Estimated by a model fitted to DFT

surrogate r²SCAN+rVV10 run on R-3m Bi(0001) on I4/mmm Nd2O2Te(103) (remark: this method failed a lab check: work of separation) finished: work of separation = 0.4 J/m²
surrogate r²SCAN+rVV10 run on ScPt3(110) on ZrTe3(10-1) finished: work of separation = 2.5 J/m²
surrogate r²SCAN+rVV10 run on Ru7B3(0001) on VH2(111) finished: work of separation = 3.7 J/m²
surrogate r²SCAN+rVV10 run on AlB2-type YSi2(10-10) on TaC(100) finished: work of separation = 1.5 J/m²
surrogate r²SCAN+rVV10 run on Ti2C(110) on ZnTe(110) (remark: this method failed a lab check: work of separation) finished: work of separation = 2.7 J/m²
surrogate r²SCAN+rVV10 run on TaN(11-20) [P-62m] on W5Si3(110) finished: work of separation = 3 J/m²
surrogate r²SCAN+rVV10 run on Cu3Sn(001) on Zr2Se(010) finished: work of separation = 2.3 J/m²
surrogate r²SCAN+rVV10 run on NiSi2(111) on CdAs2O6(10-11) (remark: this method failed a lab check: work of separation) finished: work of separation = 2 J/m²